Within ML-r²SCAN+rVV10, iron (110) on an AlGa3N4 (010) [wurtzite (11-20)] substrate (remark: this method failed a lab check) is found to have a separation work of 2.57 J/m^2.
Within ML-r²SCAN+rVV10, I-42d AgAlS2(101) on Cmcm SnSe(010) (remark: this method failed a lab check) is found to have a separation work of 0.46 J/m^2.
Within ML-r²SCAN+rVV10, cadmium bromide (0001) [4H polytype] on a magnesium selenide (100) substrate (remark: this method failed a lab check) is found to have a separation work of 0.23 J/m^2.
Within ML-r²SCAN+rVV10, tin dioxide (110) on a calcium orthogermanate (010) substrate (remark: this method failed a lab check) is found to have a separation work of 1.51 J/m^2.
strontium hafnate (001) on an indium(I) bromide (010) substrate was studied in ML-r²SCAN+rVV10 (remark: this method failed a lab check), where its separation work equals 0.66 J/m^2.
Within ML-r²SCAN+rVV10, strontium disulfide (100) on a SnF3 (100) substrate (remark: this method failed a lab check) is found to have a separation work of 0.88 J/m^2.
P42/nmc Nb4O5(100) on P-3m1 ZrSe2(0001) was studied in ML-r²SCAN+rVV10 (remark: this method failed a lab check), where its separation work equals 1.51 J/m^2.
Within ML-r²SCAN+rVV10, ScNiSb (110) on a ferroelectric orthorhombic hafnium oxide (110) substrate (remark: this method failed a lab check) is found to have a separation work of 1.69 J/m^2.
ScRh3 (100) on a strontium dialuminate (100) substrate was studied in ML-r²SCAN+rVV10 (remark: this method failed a lab check), where its separation work equals 1.39 J/m^2.
Within ML-r²SCAN+rVV10, Pm-3m NbO(100) on Fm-3m Ni(111) (remark: this method failed a lab check) is found to have a separation work of 4.24 J/m^2.
Gd3BiO3 (20-1) on a magnesium bromide (0001) substrate was studied in ML-r²SCAN+rVV10 (remark: this method failed a lab check), where its separation work equals 0.27 J/m^2.
Within ML-r²SCAN+rVV10, TiGa3 (001) on a tantalum diarsenide (10-1) substrate, coincidence cell 2 (remark: this method failed a lab check) is found to have a separation work of 1.98 J/m^2.
Within ML-r²SCAN+rVV10, discandium carbide (0001) on a hafnium nitride (100) substrate (remark: this method failed a lab check) is found to have a separation work of 2.32 J/m^2.
Within ML-r²SCAN+rVV10, cubic germanium telluride (110) on a SrNb4O6 (001) substrate (remark: this method failed a lab check) is found to have a separation work of 0.86 J/m^2.
Within ML-r²SCAN+rVV10, Ta3Al2C (110) on a tungsten carbide (11-20) substrate (remark: this method failed a lab check) is found to have a separation work of 4.81 J/m^2.
Within ML-r²SCAN+rVV10, tantalum arsenide (001) on a magnesium silicide (111) substrate (remark: this method failed a lab check) is found to have a separation work of 2.36 J/m^2.
I-42d ZnSiAs2(110) on R-3m SrCN2(01-12) was studied in ML-r²SCAN+rVV10 (remark: this method failed a lab check), where its separation work equals 1.00 J/m^2.
Within ML-r²SCAN+rVV10, I41md NbAs(101) on I4/mcm KInTe2(100) (remark: this method failed a lab check) is found to have a separation work of 1.08 J/m^2.
Within ML-r²SCAN+rVV10, sodium iodide (110) on a gallium antimonide (110) substrate (remark: this method failed a lab check) is found to have a separation work of 0.45 J/m^2.
Within ML-r²SCAN+rVV10, Fm-3m KBr(100) on R-3m AgScO2(01-12) (remark: this method failed a lab check) is found to have a separation work of 0.41 J/m^2.
Within ML-r²SCAN+rVV10, triiron silicide (111) on an orthorhombic perovskite barium titanate (100) substrate (remark: this method failed a lab check) is found to have a separation work of 2.63 J/m^2.
ScAl3C3 (0001) on an yttrium borate (100) substrate was studied in ML-r²SCAN+rVV10 (remark: this method failed a lab check), where its separation work equals 1.96 J/m^2.
Within ML-r²SCAN+rVV10, NbGa3 (101) on a lanthanum stannate (100) substrate (remark: this method failed a lab check) is found to have a separation work of 2.25 J/m^2.
Within ML-r²SCAN+rVV10, dicalcium silicate (010) on a bismuth oxytelluride (101) substrate (remark: this method failed a lab check) is found to have a separation work of 1.02 J/m^2.